This document contains no calculations or measurements, only machine-learned estimates of what each named method would give. Some random noise has been added.

Turning to the first-neighbour pair formed by the S_Ge substitutional defect and the Nb-on-Ge substitution in SiGe, ordered as zinc blende (the real alloy is random), the ML-estimated HSE06 neutral-pair binding energy (positive when the pair is more stable than its separate neutral parts) amounts to 1.1 eV.
The value we adopt for the ML-estimated HSE06 binding energy (cost of moving the two defects far apart, all species neutral) of a pair of adjacent defects in Cu2O comprising S at an interstitial site and a single Ta interstitial is 2.9 eV.
According to ML-estimated r2SCAN, the segregation energy (final minus initial energy as the dopant leaves the semiconductor interior for the best interface site) for ScNi2Ga on Si(001) with an interstitial Co atom at the interface (remark: an idealized interface) equals -2.0 eV.
ML-estimated HSE06 binding energy (energy released when two neutral defects form a neutral pair) for Co substituting for Si in the first coordination shell of Sr occupying one Ge site in SiGe, ordered as zinc blende (the real alloy is random): 2.0 eV.
ML-estimated HSE06 predicts the capture energy (drop in energy on adding one neutral interstitial to the neutral cluster) for the F interstitial added to a cluster of three N substituted next to a vacancy in silicon to be 3.8 eV.
System: an extra O atom between lattice sites at the plane of contact between ScAl3 and SiGe(001) (remark: an idealized interface); functional: ML-estimated r2SCAN; interfacial dopant segregation energy: about -2.3 eV.
For the V3B2/Si(111) heterointerface hosting a substitutional In atom (remark: an idealized interface), the segregation energy per atom (most stable interface position minus a position inside the semiconductor) at the ML-estimated r2SCAN level of theory is about -1.7 eV.
